Surrogate-model predictions

| formula | symmetry | case | method | result |
|---|---|---|---|---|
| α-Al2O3 | - | Si replacing an O atom beside a C atom occupying an Al site | estimated HSE06 | equilibrium binding energy at the valence band's top 0.24 eV |
| monoclinic HfO2 | - | Te at a site normally held by O next to substitutional Si on the Hf site | ML-predicted HSE06 | binding energy (positive if they attract) (Si_Hf(-2) + Te_O(0) → Si_Hf–Te_O(-2)) 1.64 eV |
| 4H-SiC | - | Be at a Si site paired with an In_C substitution | ML-predicted HSE06 | reaction energy gain for Be_Si(-1) + In_C(+2) → Be_Si–In_C(+1) 3.41 eV |
| β-Ga2O3 | C2/m | Sb on Ga's site next to interstitial O | surrogate HSE06 | binding energy (Fermi level at the conduction band's bottom) 0.8 eV |